Neural-network predictions for known or invented materials:

At the ML-r²SCAN level, ReW₂Ca₂KO₁₂ (C2/c, No. 15) shows an effective mass of holes in the c direction of 8 m₀.

At the ML-r²SCAN level, WTmO₄Cl (P1̄, No. 2) shows an effective mass of holes in the c direction of 0.7 m₀.

According to ML-r²SCAN, CsPO₂ (R3̄c, No. 167) has an effective mass of holes in the c direction of 3 m₀.

According to ML-r²SCAN, ZnAgPSe₄ (P2₁/m, No. 11) has an effective mass of holes in the c direction of 1.3 m₀.

According to ML-r²SCAN, MnZnCs₂Cl₆ (P3̄m1, No. 164) has an effective mass of holes in the c direction of 8 m₀.

According to ML-r²SCAN, ScBaIO₆ (P312, No. 149) has an effective mass of holes in the c direction of 5 m₀.

At the ML-r²SCAN level, CdPb₂O₅ (Cmcm, No. 63) shows an effective mass of holes in the c direction of 1.4 m₀.

According to ML-r²SCAN, TlNb₂CaCsTe₇ (P1, No. 1) has an effective mass of holes in the c direction of 2.1 m₀.